ML estimates.

At the ML model of a dielectric-dependent hybrid+SOC level, β-AlIn0.25Ga0.75O3/β-Al1.25In0.25Ga0.5O3 on β-Ga2O3(−201) (remark: this method failed a lab check) shows a valence-band edge of the first layer above that of the second layer of 0.1 eV. At the ML-r2SCAN+rVV10 level, a Sr4As2S(105) slab (space group #141) shows an ionization energy of 2.9 eV. According to ML-r2SCAN+rVV10, C14H13F5O2S (space group #2) has a formation energy from the elements of -0.4 eV atom⁻¹. At the ML-r2SCAN with HSE06 band edges level, Vac_O in Y2Sr2O5 (space group #11) (under the most favorable growth conditions for the defect) (remark: further charges may be stable) shows a midgap formation energy of -1.1 eV. At the ML-r2SCAN meta-GGA level, Ni0.54Al0.27Mo0.19 amorphous alloy (remark: a learned potential made the glass) shows a density of 7.6 g cm⁻³. According to ML-HSE06+SOC, a GaAsSb (Sb content 43.75%)/In0.5Al0.1875Ga0.3125As heterostructure on a (001) InP substrate (remark: this method failed a lab check) has a conduction-band edge of the second layer above that of the first layer of -0.2 eV. According to ML-r2SCAN meta-GGA, AsBO4 (space group #141) has an optical dielectric constant calculated with r2SCAN of 3.5. At the ML-r2SCAN meta-GGA level, CoHf6Sb2 (space group #189) shows an estimated VBM–CBM gap of 0.0 eV. At the ML-r2SCAN+rVV10 level, a-Bi0.49Y0.26Hf0.25O1.63 (remark: a learned potential made the glass) shows a Young's modulus of 73 GPa. At the ML-HSE06+SOC level, In0.75Ga0.25As/In0.3125Ga0.6875Sb on In0.75Ga0.25As(001) (remark: this method failed a lab check) shows a conduction-band edge of the second layer above that of the first layer of 0.8 eV. At the ML model of a dielectric-dependent hybrid+SOC level, β-Al1.25Ga0.75O3/β-Al1.5Ga0.5O3 on β-Al0.75Ga1.25O3(010) (remark: this method failed a lab check) shows a valence-band edge of the first layer above that of the second layer of 0.1 eV. According to ML-r2SCAN+U, the (20-1) surface of Li7Fe5O12 (space group C2) has an ionization energy of 4.8 eV. At the ML-r2SCAN meta-GGA level, amorphous silicon scandium oxynitride (Sc/(Si+Sc) = 0.27, N/(N+O) = 0.4) (remark: a learned potential made the glass) shows a form. energy of -2.3 eV atom⁻¹. At the ML-r2SCAN+rVV10 with HSE06 band edges level, F_Te in SnAg2TeS2 (space group #44) (remark: further charges may be stable) shows a donor level (+/0) above E_v of 0.6 eV. At the ML-r2SCAN+rVV10 level, CaLa2AlN (space group P-62m) shows an estimated VBM–CBM gap of 0.0 eV. According to ML-r2SCAN meta-GGA, a WCu2Te2Se2(012) slab (space group #42) (from the bulk band edges) has an ionization energy of 5.0 eV. At the ML-r2SCAN+rVV10 level, Fm-3m LiI(100) on R-3c Al2O3(0001), fit 2 (remark: this method failed a lab check) shows a work per unit area to separate the interface into two free surfaces of 1.0 J/m². At the ML-r2SCAN+rVV10 level, the (0001) surface of Ca2YTaBiS2 (space group R-3m) shows a surface energy γ of 0.9 J/m². At the ML-r2SCAN+U level, a GaFeEu2O6(21-1) slab (space group #14) shows an ionization energy of 5.8 eV. According to ML-r2SCAN meta-GGA, Bi2Ca2O5 (space group #14) has a bulk modulus B of 58 GPa. According to ML-r2SCAN+rVV10, a-Nb0.48Ba0.46Zr0.06O1.78 (remark: a learned potential made the glass) has a Young's modulus of 50 GPa. At the ML-r2SCAN+rVV10 level, C7H8ClNO (space group #2) shows a shear modulus μ of 6 GPa. According to ML-r2SCAN meta-GGA, Cu9ZnAl2 (space group P-42m) has an unscreened plasma frequency of 8.0 eV. According to ML-r2SCAN meta-GGA, (La,Pa)O_x-inserted amorphous SiO2/HfO2 (inserted cations: 75% La, 25% Pa) (remark: a learned potential made the glass; this method failed a lab check; the HfO2 is largely crystalline) has a threshold-voltage change (ΔV_TH) of -0.47 V.